the cadmium fluoride (110)/cobalt aluminide (110) interface was studied in ML-r2SCAN+rVV10, where its interfacial separation equals 1.61 Å.

Within ML-r2SCAN, Ca2MgAu2 (R-3m, no. 166) is found to have an optical dielectric constant (imaginary part, 633 nm) of 10.1.